{"formula": "O-terminated diamond(001) covered by Au2Ga", "xc": "ML-r2SCAN with HSE06 band edges", "remark": "this method failed a lab check", "n-type Schottky barrier [eV]": 3.19}
{"formula": "NbCoB", "sg": "#59", "xc": "ML-r²SCAN", "predicted Eg [eV]": 0.00}
{"formula": "Ti2GeO2", "sg": "#1", "case": "(110) surface plane", "xc": "ML-r²SCAN", "work function Φ [eV]": 4.04}
{"formula": "YNi8O2", "sg": "#12", "xc": "ML-r²SCAN", "predicted Eg [eV]": 0.00}
{"formula": "Nd7PdRu8O24", "sg": "#6", "case": "(100) surface plane", "xc": "ML-r²SCAN", "surface formation energy [J/m^2]": 1.51}
{"formula": "BePt7", "sg": "#139", "case": "(101) surface plane", "xc": "ML-r²SCAN", "work function Φ [eV]": 5.29}
{"formula": "Sr15Pd5O24", "sg": "#155", "xc": "ML-r²SCAN", "elastic shear modulus [GPa]": 51}
{"formula": "RbSrGaF6", "sg": "#74", "xc": "ML-r²SCAN", "mh* [m_0]": 8.2}
{"formula": "Ge(001) covered by Pt3Sn", "xc": "ML-r²SCAN", "interface energy per unit area [J/m^2]": -0.21}
{"formula": "BTe2", "sg": "#14", "case": "tellurium-site nitrogen", "xc": "ML-HSE06", "remark": "further charges may be stable", "(0/−) thermodynamic transition level above the valence band edge [eV]": 0.22}
{"formula": "La2Ag2O2TeSe", "sg": "#99", "case": "hydrogen interstitial, in the growth that favours it most", "xc": "ML-r2SCAN with HSE06 band edges", "remark": "further charges may be stable", "E_form (EF at midgap) [eV]": 1.86}
{"formula": "Rb2SrI2Cl2", "sg": "#14", "xc": "ML-r2SCAN+rVV10", "mh* [m_0]": 4.5}
{"formula": "SrIn11Pt6", "sg": "I4/mmm", "xc": "ML-r²SCAN", "formation energy from the elements [eV per atom]": -0.61}
{"formula": "Sc3PdO", "sg": "#63", "xc": "ML-r²SCAN", "bulk elastic modulus [GPa]": 116}
{"formula": "Rb3Tb3Tl3AuSe8", "sg": "#12", "xc": "ML-HSE06", "remark": "4f levels left out", "predicted Eg [eV]": 1.63}
{"formula": "non-crystalline Hf–Zn–O (24.8 at.% Hf, 12.8 at.% Zn and 62.4 at.% O)", "xc": "ML-r2SCAN with HSE06's shift", "remark": "a learned potential made the glass; this method failed a lab check", "predicted Tauc-plot optical bandgap [eV]": 4.93}
{"formula": "ScAu5Ga7", "sg": "#44", "case": "(010) surface plane", "xc": "an ML model of the study of adsorption in HSE06+D4 (starting from r2SCAN's structures)", "ΔE_ads of S (HSE06-D4) [eV]": -1.32}
{"formula": "Li2Nb2O3F6", "sg": "#152", "xc": "ML-r²SCAN", "mh* [m_0]": 7.3}
{"formula": "Na6Mg3AlC10", "sg": "P-4n2", "xc": "ML-HSE06", "predicted Eg [eV]": 0.00}
{"formula": "Ga2SiO5", "sg": "P321", "xc": "ML-r2SCAN, quasi-harmonic to first order", "r2SCAN-calculated average linear thermal expansivity at T = 300 K [×10⁻⁶ K⁻¹]": 4.0}
{"formula": "non-crystalline Al–Nb–Pb–Ti–O (19.4 at.% Al, 8.8 at.% Nb, 4.4 at.% Pb, 4 at.% Ti and 63.4 at.% O)", "xc": "ML-r2SCAN+rVV10", "remark": "a learned potential made the glass", "per-atom formation energy [eV per atom]": -2.96}
{"formula": "SrLaAgTe2Se", "sg": "#63", "xc": "ML-r2SCAN+rVV10", "bulk elastic modulus [GPa]": 43.5}
{"formula": "Ti2PdPt9", "sg": "#123", "xc": "ML-r²SCAN", "electrical resistivity at 300 K [μΩ·cm]": 24.9}
{"formula": "monolayer ZrS2 on Hf(10-10)", "xc": "ML-r2SCAN+rVV10 with HSE06 band edges", "remark": "this method failed a lab check", "n-type Schottky barrier [eV]": 0.64}